crystal; symmetry; functional; shear modulus μ [GPa]
CaNdSbTe3; R-3; ML-r2SCAN+rVV10; 20
Mg2MnF6; P-31m; ML-r2SCAN+U; 45
URhP3; I4mm; ML-r²SCAN; 71
Ba3InSbTe3; P-1; ML-r2SCAN+rVV10; 13
Ba9Cr2In5C; P63/m; ML-r²SCAN; 11
ZrMn2Pd8; C2/m; ML-r2SCAN+rVV10; 59
Co8Ni6Pd3Mg11; P4/mmm; ML-r²SCAN; 58
Na2La3P4; P21/c; ML-r2SCAN+rVV10; 33
Sm2ScSi2; P4/mbm; ML-r²SCAN; 59
YSc3Mg4; P4/mmm; ML-r²SCAN; 29
Ta2GaBO8; I-4m2; ML-r²SCAN; 126
Zn4Se3S; R-3m; ML-r2SCAN+rVV10; 32